ZnTe/In0.3125Al0.625Ga0.0625As0.5Sb0.5 on GaSb(001) / ML-HSE06 + spin-orbit coupling / predicted band gap of ZnTe 1.91 eV